# Predictions of a model fitted to DFT (not calculations)

crystal	space group	theory	result
CaCdGe$_{2}$P$_{4}$	No. 82	ML-r2SCAN+rVV10	conduction-band effective mass 0.52 mₑ
sodium lutetium tungstate(2$\bar{2}$1)	No. 2	ML-r2SCAN+rVV10	ionisation energy 7.57 eV